Estimates from a network trained on simulations (not first-principles results):

CsC9 (C2/m); ML-DFT-r2SCAN; density 2.82 g/cm³
LiHgAuZnTe3S (Cm); ML-r²SCAN+rVV10; density 6.72 g/cm³
Ti2ON (#74); ML-DFT-PBEsol; density 5.42 g/cm³
Na3P3OS2F12 (#9); ML-r²SCANh; density 2.39 g/cm³